Machine-learning estimates, not calculations

Compound	Method	Remark	Work of separation [J/m²]
Co2MnGa (111) [Fm-3m] with a Ti2N (111) [P42/mnm] overlayer	estimated r²SCAN+rVV10	-	4.44
BaCO3 (001) [Pnma] with a HfO2 (101) [P42/nmc] overlayer	estimated r²SCAN+rVV10	-	0.44
R-3m LaCuO2(11-20) on I41/amd ScPO4(110)	estimated r²SCAN+rVV10	-	0.69
Pm-3m MgAu(100) on Cmcm TiSi2(010)	estimated r²SCAN+rVV10	-	2.4
AuSn4 (001) [Ccce] with a ThRh3 (111) [Pm-3m] overlayer	estimated r²SCAN+rVV10	-	2.73
MnPt (110) [P4/mmm] with a Pd7Se4 (010) [P21212] overlayer	estimated r²SCAN+rVV10	-	2.6
Fm-3m KI(100) on R-3 CaMgC2O6(10-14)	estimated r²SCAN+rVV10	-	0.38
Fd-3m MgAl2O4(110) on P-43m Cu3TaSe4(110)	estimated r²SCAN+rVV10	-	0.94
SrUO4 (01-12) [R-3m] with an AlB2 (0001) [P6/mmm] overlayer	estimated r²SCAN+rVV10	this method failed a lab check: work of separation	1.96
TiSi2 (111) [Fddd] with a ScPd3 (100) [Pm-3m] overlayer	estimated r²SCAN+rVV10	-	3.49
V (100) [Im-3m] with a Ta2Ni (110) [I4/mcm] overlayer	estimated r²SCAN+rVV10	-	4.99
Pmmn TaNi3(010) on Pnma BiF3(010)	estimated r²SCAN+rVV10	this method failed a lab check: work of separation	1.59
GaN (110) [F-43m] with a Sc3InN (110) [Pm-3m] overlayer	estimated r²SCAN+rVV10	this method failed a lab check: work of separation	2.69
Rh(001) on CaO(001) (rock salt structure)	estimated r²SCAN+rVV10	this method failed a lab check: a work of adhesion's change between two substrates	1.22
R-3m RbLaS2(10-14) on P63/mmc SrIn2P2(10-10)	estimated r²SCAN+rVV10	-	0.61
InTaO4 (110) [P2/c] with a Sc4C3 (110) [I-43d] overlayer	estimated r²SCAN+rVV10	-	3.92